ML-r²SCAN with HSE06 band edges gives a film of ScRu on 3C-SiC(110) (remark: this method failed a lab check) a barrier height Φ$_{Bn}$ of 0.53 eV. ML-r²SCAN predicts that the (101) surface of Hg2GaTeO6 in I4/m has an E$_{surf}$ of 0.49 J/m^2. ML-r²SCAN+rVV10 with HSE06 band edges gives a chlorine atom occupying a selenium lattice site in ScSbSe$_3$ in P2$_1$/m, No. 11 (remark: further charges may be stable) a transition level ε(+/0) measured from the VBM of 0.92 eV. ML-r²SCAN+rVV10 with HSE06 band edges gives Mn on Si's site in Ag2MgSiTe4 in I-42m (remark: further charges may be stable) a transition level ε(0/−) measured from the VBM of 0.46 eV.